Output of a DFT surrogate (not first-principles results):

ML-DFT (r2SCAN) predicts that B13Co60Ta27 glass (remark: a learned potential made the glass; the modulus is about 15% above a fully relaxed glass's) has a Young's modulus of elasticity of 184 GPa.
ML-r2SCAN+rVV10 gives amorphous S37Te63 (remark: a learned potential made the glass) a Young's modulus of elasticity of 17.5 GPa.
ML-DFT (r2SCAN) gives Fe40Mo48P12 glass (remark: a learned potential made the glass; the modulus is about 15% above a fully relaxed glass's) a Young's modulus of elasticity of 162 GPa.
ML-r2SCAN+rVV10 gives Si0.54H0.37C0.09 glass (mass density 1.970 g cm⁻³) (remark: a learned potential made the glass) a Young's modulus of elasticity of 70 GPa.
ML-r2SCAN+rVV10 predicts that Ge0.61Si0.21Ga0.18O1.91 glass (remark: a learned potential made the glass) has a Young's modulus of elasticity of 50.7 GPa.
ML-r2SCAN+rVV10 predicts that Nb0.95Si0.05O2.475 glass (remark: a learned potential made the glass) has a Young's modulus of elasticity of 63 GPa.
ML-r2SCAN+rVV10 gives Hf0.67Lu0.33O1.835 glass (remark: a learned potential made the glass) a Young's modulus of elasticity of 140 GPa.
ML-r2SCAN+rVV10 gives Si0.78Ta0.13Al0.09O2.02 glass (remark: a learned potential made the glass) a Young's modulus of elasticity of 66 GPa.
ML-r2SCAN+rVV10 predicts that Mn glass (mass density 3.149 g cm⁻³) (remark: a learned potential made the glass) has a Young's modulus of elasticity of 245 GPa.
ML-r2SCAN+rVV10 predicts that Ga27S17Te56 glass (remark: a learned potential made the glass) has a Young's modulus of elasticity of 25.2 GPa.
ML-r2SCAN+rVV10 gives amorphous Sn46In43Ga11 oxide (remark: a learned potential made the glass) a Young's modulus of elasticity of 119 GPa.
ML-r2SCAN+rVV10 predicts that Si0.78P0.14Y0.08O2.03 glass (remark: a learned potential made the glass) has a Young's modulus of elasticity of 63 GPa.
ML-DFT (r2SCAN) gives Si4W29Zr67 glass (remark: a learned potential made the glass; the modulus is about 15% above a fully relaxed glass's) a Young's modulus of elasticity of 89 GPa.
ML-r2SCAN+rVV10 predicts that amorphous Y56Si24Ta20 oxide (remark: a learned potential made the glass) has a Young's modulus of elasticity of 101 GPa.
ML-r2SCAN+rVV10 predicts that Ge18Sb18Te64 glass (remark: a learned potential made the glass) has a Young's modulus of elasticity of 21.6 GPa.
ML-r2SCAN+rVV10 predicts that amorphous Si73Ti22Al5 oxide (remark: a learned potential made the glass) has a Young's modulus of elasticity of 65 GPa.
ML-DFT (r2SCAN) gives B24Co61Hf15 glass (remark: a learned potential made the glass; the modulus is about 15% above a fully relaxed glass's) a Young's modulus of elasticity of 181 GPa.
ML-r2SCAN+rVV10 predicts that Al0.49Ti0.31Sc0.2O1.655 glass (remark: a learned potential made the glass) has a Young's modulus of elasticity of 140 GPa.
ML-DFT (r2SCAN) predicts that B37Co40Ta23 glass (remark: a learned potential made the glass; the modulus is about 15% above a fully relaxed glass's) has a Young's modulus of elasticity of 241 GPa.
ML-r2SCAN+rVV10 gives Zn0.38Hf0.38Nb0.24O1.74 glass (remark: a learned potential made the glass) a Young's modulus of elasticity of 109 GPa.
ML-DFT (r2SCAN) predicts that amorphous Co55Cu28Nb11B6 (remark: a learned potential made the glass; the modulus is about 15% above a fully relaxed glass's) has a Young's modulus of elasticity of 136 GPa.
ML-r2SCAN+rVV10 gives La0.71Na0.22B0.07O1.28 glass (remark: a learned potential made the glass) a Young's modulus of elasticity of 67 GPa.
ML-r2SCAN+rVV10 gives Mg18Sb4Se17Te61 glass (remark: a learned potential made the glass) a Young's modulus of elasticity of 23.9 GPa.
ML-DFT (r2SCAN) predicts that B34Fe59Hf7 glass (remark: a learned potential made the glass; the modulus is about 15% above a fully relaxed glass's) has a Young's modulus of elasticity of 202 GPa.